Estimates for ideal, clean interfaces

compound & method & remark & work of separation [J/m²] \\
\hline
P42/mnm TiO2(101) on R-3m CsICl2(01-12) & ML-estimated r²SCAN+rVV10 & - & 0.37 \\
B1 MgO (100) covered by cubic LaSb (100) & ML-estimated r²SCAN+rVV10 & this method failed a lab check: work of separation & 0.47 \\
Au (001) deposited on rutile-type RuO$_{2}$ (101) & ML-estimated r²SCAN+rVV10 & this method has passed no lab check, and failed one on pairs that react & 1.24 \\
monoclinic YNbO$_{4}$ (010) covered by α-Co$_{2}$Si (100) & ML-estimated r²SCAN+rVV10 & this method failed a lab check: work of separation & 1.57 \\
tetragonal CuInSe$_{2}$ (101) covered by orthorhombic MoO$_{3}$ (100) & ML-estimated r²SCAN+rVV10 & - & 0.27 \\
Pd (001) deposited on Ti-ended 211 MAX-type Ti$_{2}$GaC (0001) & ML-estimated r²SCAN+rVV10 & this method has passed no lab check, and failed one on pairs that react & 5.74 \\
hexagonal Zr$_{5}$Si$_{3}$ (0001) covered by orthorhombic HfTe$_{5}$ (010) & ML-estimated r²SCAN+rVV10 & - & 1.87 \\
R-3m NaYS2(10-11) on P-3m1 TiS2(0001) & ML-estimated r²SCAN+rVV10 & - & 0.28 \\
C2/m Ni3Sn4(100) on Pm-3m ThRh3(111) & ML-estimated r²SCAN+rVV10 & - & 3.21 \\
Im-3m Nb(100) on I4/m Ba2CaWO6(110) & ML-estimated r²SCAN+rVV10 & this method failed a lab check: work of separation & 2.36 \\
tetragonal Fe$_{2}$B (101) covered by tetragonal ZrSiS (001) & ML-estimated r²SCAN+rVV10 & - & 1.32 \\
cubic NaCl (100) covered by TiAl3-type NbGa$_{3}$ (101) & ML-estimated r²SCAN+rVV10 & this method failed a lab check: work of separation & 0.37 \\
Cmcm Zr3AlN(010) on Pm-3n Mo3Ge(100) & ML-estimated r²SCAN+rVV10 & - & 3.95 \\
P63/mmc Zn(0001) on P63/mmc Ti3Al(0001) & ML-estimated r²SCAN+rVV10 & - & 2.72 \\
tetragonal SnO (001) covered by hexagonal NdGa$_{2}$ (10-11) & ML-estimated r²SCAN+rVV10 & this method failed a lab check: work of separation & 0.78 \\
cubic Li$_{2}$Se (110) covered by cubic TaN (100) & ML-estimated r²SCAN+rVV10 & this method failed a lab check: work of separation & 0.93 \\
Ba (110) deposited on shcherbinaite-type V$_{2}$O$_{5}$ (001) & ML-estimated r²SCAN+rVV10 & this method failed a lab check: a work of adhesion's change between two substrates & 2.81 \\
Cmcm YGe(001) on Fd-3m YPt2(110) & ML-estimated r²SCAN+rVV10 & - & 2.68 \\
hexagonal Hf$_{5}$Al$_{3}$N (10-10) covered by tetragonal Sn (100) & ML-estimated r²SCAN+rVV10 & - & 2.22 \\
rhombohedral NiS (10-11) covered by NaCl-type TbAs (100) & ML-estimated r²SCAN+rVV10 & - & 1.23 \\
R-3c Al2O3(01-12) on C2/c LiTa3O8(010) & ML-estimated r²SCAN+rVV10 & - & 2.25 \\
triclinic Ca$_{2}$V$_{2}$O$_{7}$ (101) covered by ferroelectric orthorhombic HfO$_{2}$ (100) & ML-estimated r²SCAN+rVV10 & - & 1.17 \\
cubic SrS (100) covered by cubic AlAs (110) & ML-estimated r²SCAN+rVV10 & - & 0.39 \\
Im-3m Mo(110) on Cmcm ZrTe5(021) & ML-estimated r²SCAN+rVV10 & - & 2.15 \\